Machine-learning estimates, not calculations

the cubic TmIn3(110)/rhombohedral RbSmO2(10-14) interface was studied in surrogate r²SCAN+rVV10 (remark: this method failed a lab check: work of separation), where its work of separation equals 0.9 J/m². Within surrogate r²SCAN+rVV10, I4/mmm TiGa3(001) on P-6m2 TaN(10-10) is found to have a work of separation of 2.4 J/m². the hexagonal Hf2S(0001)/trigonal CaMg2N2(0001) interface was studied in surrogate r²SCAN+rVV10 (remark: this method failed a lab check: work of separation), where its work of separation equals 2.2 J/m². the monoclinic NbAs2(20-1)/cubic NbRh3(100) interface was studied in surrogate r²SCAN+rVV10, where its work of separation equals 3.6 J/m². the hexagonal AuSn(10-10)/cubic LaTe(100) interface was studied in surrogate r²SCAN+rVV10, where its work of separation equals 1.2 J/m². a Bi(0001)/RuO2(100) stack was studied in surrogate r²SCAN+rVV10 (remark: this method has passed no lab check, and failed one on pairs that react), where its work of separation equals 0.8 J/m². the cubic Cu(110)/cubic TbN(100) interface was studied in surrogate r²SCAN+rVV10 (remark: this method failed a lab check: work of separation), where its work of separation equals 1.8 J/m². the hexagonal WB2(0001)/cubic Pt(111) interface was studied in surrogate r²SCAN+rVV10, where its work of separation equals 5.8 J/m². the monoclinic Ca3WO6(10-1)/monoclinic LaTaO4(100) interface was studied in surrogate r²SCAN+rVV10, where its work of separation equals 1.2 J/m². Within surrogate r²SCAN+rVV10, the rhombohedral Y2C(0001)/hexagonal GaN(0001)A interface (remark: this method failed a lab check: work of separation) is found to have a work of separation of 3.7 J/m². Within surrogate r²SCAN+rVV10, the orthorhombic YCuS2(100)/trigonal Pr2O2S(01-11) interface is found to have a work of separation of 0.7 J/m². Within surrogate r²SCAN+rVV10, the monoclinic Ni3Sn4(100)/monoclinic ZnAs2(100) interface (remark: this method failed a lab check: work of separation) is found to have a work of separation of 1.7 J/m². Within surrogate r²SCAN+rVV10, P4/mmm FeNi(101) on P4/mmm MnAl(001) is found to have a work of separation of 4.1 J/m². the monoclinic MgWO4(110)/orthorhombic CrSBr(001) interface was studied in surrogate r²SCAN+rVV10, where its work of separation equals 0.3 J/m². Within surrogate r²SCAN+rVV10, a RuAl(110)/KCl(001) stack (remark: this method failed a lab check: a work of adhesion's change between two substrates) is found to have a work of separation of 0.4 J/m². Within surrogate r²SCAN+rVV10, P63/mmc Cd(0001) on I4/mcm CuAl2(110) is found to have a work of separation of 1.3 J/m². a Ti(0001)/TaN-terminated Ta2N(11−21) stack was studied in surrogate r²SCAN+rVV10 (remark: this method has passed no lab check, and failed one on pairs that react), where its work of separation equals 4.5 J/m². Fm-3m YH2(111) on P63/mmc Lu(0001) was studied in surrogate r²SCAN+rVV10, where its work of separation equals 2.2 J/m². Within surrogate r²SCAN+rVV10, the orthorhombic Pd3Te2(010)/cubic Pd3Sn(100) interface is found to have a work of separation of 2.8 J/m². Within surrogate r²SCAN+rVV10, the hexagonal AlB2(10-12)/cubic RuAl(111) interface is found to have a work of separation of 5.3 J/m². Within surrogate r²SCAN+rVV10, the cubic Ag(100)/orthorhombic PtGe(011) interface is found to have a work of separation of 1.8 J/m². Within surrogate r²SCAN+rVV10, the cubic CoSi(100)/cubic IrAs3(100) interface (remark: this method failed a lab check: work of separation) is found to have a work of separation of 1.9 J/m². the tetragonal CoSn2(110)/hexagonal CoSn(0001) interface was studied in surrogate r²SCAN+rVV10, where its work of separation equals 3.3 J/m². the hexagonal Cr2AlC(10-10)/orthorhombic Pb2OClF(001) interface was studied in surrogate r²SCAN+rVV10 (remark: this method failed a lab check: work of separation), where its work of separation equals 0.7 J/m².